Machine-learning estimates, not calculations

According to ML-estimated r²SCAN+rVV10, ZrS(001) on a Pt₂Ge₃(201) substrate has a work per unit area to separate the interface into two free surfaces of 0.9 J/m².
According to ML-estimated r²SCAN+rVV10, Al(111) on a RhF₃(10-14) substrate (remark: this method failed a lab check: work of separation) has a work per unit area to separate the interface into two free surfaces of 3.9 J/m².
At the ML-estimated r²SCAN+rVV10 level, MgO(100) on a Rb₂Se(111) substrate shows a work per unit area to separate the interface into two free surfaces of 0.2 J/m².
According to ML-estimated r²SCAN+rVV10, Hf₃Al₃C₅(0001) on a CoGa₃(111) substrate has a work per unit area to separate the interface into two free surfaces of 2.5 J/m².
At the ML-estimated r²SCAN+rVV10 level, NbO(100) on a Pt₂Si(112) substrate shows a work per unit area to separate the interface into two free surfaces of 3.6 J/m².
According to ML-estimated r²SCAN+rVV10, Fd-3m PrMg2(110) on Fm-3m ThP(100) has a work per unit area to separate the interface into two free surfaces of 1.6 J/m².
According to ML-estimated r²SCAN+rVV10, P63mc MoN(10-10) on P-3m1 MgI2(01-11) (remark: this method failed a lab check: work of separation) has a work per unit area to separate the interface into two free surfaces of 0.7 J/m².
According to ML-estimated r²SCAN+rVV10, Fm-3m TaC(100) on P4/nmm CaHBr(001) (remark: this method failed a lab check: work of separation) has a work per unit area to separate the interface into two free surfaces of 0.4 J/m².
According to ML-estimated r²SCAN+rVV10, Nb₂Se(100) on an InGaP₂(112) [zincblende (110)] substrate (remark: this method failed a lab check: work of separation) has a work per unit area to separate the interface into two free surfaces of 1.3 J/m².
At the ML-estimated r²SCAN+rVV10 level, IrO₂(101) on an orthorhombic CaSnO₃(010) substrate (remark: this method failed a lab check: work of separation) shows a work per unit area to separate the interface into two free surfaces of 1.7 J/m².
According to ML-estimated r²SCAN+rVV10, GdTaO₄(001) on a triclinic HfZrO₄(001) [baddeleyite (001)] substrate has a work per unit area to separate the interface into two free surfaces of 2.8 J/m².
According to ML-estimated r²SCAN+rVV10, Nb₆C₅(110) on a LuMg(100) substrate has a work per unit area to separate the interface into two free surfaces of 3.6 J/m².
According to ML-estimated r²SCAN+rVV10, FePt(001) on a LiF(100) substrate (remark: this method failed a lab check: work of separation) has a work per unit area to separate the interface into two free surfaces of 1 J/m².
At the ML-estimated r²SCAN+rVV10 level, YCrO₃(001) on a ScPtSb(110) substrate shows a work per unit area to separate the interface into two free surfaces of 1.8 J/m².
At the ML-estimated r²SCAN+rVV10 level, Cu(111) on a TiSi(001) substrate shows a work per unit area to separate the interface into two free surfaces of 2.9 J/m².
At the ML-estimated r²SCAN+rVV10 level, Tl(0001) bonded to PbWO₄(101) (remark: this method failed a lab check: a work of adhesion's change between two substrates) shows a reversible work per unit area to separate the interface into two free surfaces of 0.4 J/m².